formula  functional  remark  valence band offset Ev(first layer) − Ev(second layer) [eV]
AlP0.25As0.75/In0.5625Ga0.4375As0.125P0.875 on a (001) GaAs substrate  ML-HSE06+SOC  this method failed a lab check  -0.29
Ge0.78125Si0.21875/Ge0.59375Si0.40625 on a (001) Si0.59Ge0.41 substrate  ML-HSE06+SOC  this method failed a lab check  0.20